# Surrogate-model predictions

* CrFeZr6 (I4/mmm): ML-DFT-r2SCAN width of the energy range where the principal components of Re ε differ in sign 0.000 eV
* Al3BaPt4 (Pmma): ML-DFT-r2SCAN width of the energy range where the principal components of Re ε differ in sign 0.000 eV
* Ba2Mo5Zr3 (C2): ML-DFT-r2SCAN width of the energy range where the principal components of Re ε differ in sign 0.000 eV
* RuSi3Th (I4mm): ML-DFT-r2SCAN width of the energy range where the principal components of Re ε differ in sign 0.000 eV
* La3Pt2RuZn3 (P-62m): ML-DFT-r2SCAN width of the energy range where the principal components of Re ε differ in sign 0.000 eV
* Cr2Cu3Ni3O12 (P42/mcm): ML-DFT-r2SCAN width of the energy range where the principal components of Re ε differ in sign 0.000 eV
* Pd5Sn (P4/mmm): ML-DFT-r2SCAN width of the energy range where the principal components of Re ε differ in sign 0.000 eV
* BeGe2Hf2 (C2/m): ML-DFT-r2SCAN width of the energy range where the principal components of Re ε differ in sign 0.000 eV